Learned estimates of DFT results for materials that may not exist (not first-principles results)

With ML-HSE06 hybrid DFT, we obtain for Mg3MnSi2Se2S6 (Cmm2) a predicted band gap of 3.6 eV.

With ML-HSE06 hybrid DFT, we obtain for Sn₃Te₂Se (P3̄, no. 147) a predicted band gap of 0.3 eV.

Calculations on Sc₄Se₃S (R3̄m, no. 166) with ML-HSE06 hybrid DFT yield a predicted band gap of 0.0 eV.

With ML-HSE06 hybrid DFT, we obtain for CaMnF4 (C2/c) a predicted band gap of 5.5 eV.

With ML-evGW0, we obtain for BaPd2Se3 (P41212) a predicted band gap of 1.5 eV.

Calculations on La₁₂AsPSe₁₀ (Pbcn, no. 60) with ML-HSE06 hybrid DFT yield a predicted band gap of 0.0 eV.

With ML-G0W0 with spin-orbit coupling, we obtain for Na₂OsO₅(O₂) (P2₁, no. 4) a predicted band gap of 3.9 eV.

With ML-HSE06 hybrid DFT, we obtain for FrNa₄CaCu₃Ag₃F₂₄ (P2/m, no. 10) a predicted band gap of 0.2 eV.